ML-hybrid DFT (HSE06) predicts that interstitial O in LuVO4 (I41/a) (remark: further charges may be stable) has a (1+/0) charge transition level above the VBM of 1.1 eV. ML-hybrid DFT (HSE06) predicts that a Nb-for-Si substitution in Cu2HgSiTe4 (I-42m) (remark: further charges may be stable) has a (1+/0) charge transition level above the VBM of 0.2 eV. ML-DD-RSH-CAM predicts that Cl on Se's site in Mg2ZnSe2S (Cmc21) (remark: further charges may be stable) has a (1+/0) charge transition level above the VBM of 4.1 eV. ML-r2SCAN with HSE06 band edges gives a F-for-S substitution in ScBe10InSe4S9 (P2_1/c) (remark: further charges may be stable) a (1+/0) charge transition level above the VBM of 2.1 eV. ML-r2SCAN with HSE06 band edges predicts that a Cr-for-As substitution in BaAs (P-62m) (remark: further charges may be stable) has a (1+/0) charge transition level above the VBM of 0.4 eV. ML-r2SCAN with HSE06 band edges gives a S interstitial in LuBi3S5O19 (R-3c) (remark: further charges may be stable) a (1+/0) charge transition level above the VBM of 2.4 eV. ML-r2SCAN with HSE06 band edges gives a Cl-for-O substitution in NaNO (P2_1/c) (remark: further charges may be stable) a (1+/0) charge transition level above the VBM of 1.5 eV. ML-DD-RSH-CAM predicts that antisite S on the As sublattice in silver thioarsenate (I-42m) (remark: further charges may be stable) has a (1+/0) charge transition level above the VBM of 1.0 eV. ML-hybrid DFT (HSE06) predicts that a Rb interstitial in RbLuMgS3 (P4/n) (remark: further charges may be stable) has a (1+/0) charge transition level above the VBM of 3.6 eV. ML-hybrid DFT (HSE06) gives antisite Te on the Sr sublattice in Sr7Ti2HgTe7Se5 (P3m1) (remark: further charges may be stable) a (1+/0) charge transition level above the VBM of 0.3 eV. ML-r2SCAN+rVV10 with HSE06 band edges predicts that an O-for-As substitution in TlZnTe4As3 (Pbcn) (remark: further charges may be stable) has a (1+/0) charge transition level above the VBM of 0.4 eV. ML-r2SCAN with HSE06 band edges gives an O interstitial in Ba6HfO8 (Fm-3m) (remark: further charges may be stable) a (1+/0) charge transition level above the VBM of 0.5 eV. ML-r2SCAN+rVV10 with HSE06 band edges gives a Sr interstitial in Sr5MgTe6 (Pmna) (remark: further charges may be stable) a (1+/0) charge transition level above the VBM of 2.3 eV. ML-r2SCAN+rVV10 with HSE06 band edges predicts that a vanadium-for-Ge substitution in Ga2GeTe4 (I4) (remark: further charges may be stable) has a (1+/0) charge transition level above the VBM of 0.2 eV. ML-DD-RSH-CAM predicts that a N-for-Si substitution in Sr3SiO (Pnma) (remark: further charges may be stable) has a (1+/0) charge transition level above the VBM of 0.4 eV. ML-r2SCAN with HSE06 band edges predicts that a Ti-for-Hf substitution in hafnia (Pbca) (remark: further charges may be stable) has a (1+/0) charge transition level above the VBM of 0.7 eV.